Neural-network predictions for known or invented materials

1. LiMg2InTe4 (I-42m, #121): ML-hybrid DFT (HSE06) estimated electronic band gap 2.66 eV
2. FeHfIr2 (R-3m), (10-14) surface: an ML model of the study of adsorption in HSE06+D4 (starting from r2SCAN's structures) energy change on sulfur adsorption using the HSE06 hybrid functional with Grimme's D4 dispersion -2.87 eV
3. PbHfxGe1−xO3 (x = 0.5)/PbZrxGe1−xO3 (x = 0.25) heterojunction, strained to PrScO3 (001): an ML model of a dielectric-dependent hybrid + spin-orbit coupling (remark: this method failed a lab check) conduction band offset of the second layer with respect to the first layer -0.25 eV
4. Pd13S2 (P-1, #2): ML-r2SCAN+rVV10 estimated electronic band gap 0.00 eV
5. Y2SiO5(11-1) grown on KCl(100): ML-r2SCAN+rVV10 (remark: this method failed a lab check) ideal work of separation 0.60 J/m2
6. 52.6Al2O3–22.8Sc2O3–24.6MgO glass (mol%): ML-DFT (r2SCAN) (remark: a learned potential made the glass) formation energy -3.23 eV/atom
7. Ba2PCl (I4_1/amd, #141), (1 0 0) facet: ML-DFT (r2SCAN) VBM depth below vacuum 2.99 eV
8. LaYPt2 (R-3m), neutral Y vacancy, Y-rich: ML-DFT-PBEsol formation enthalpy 3.53 eV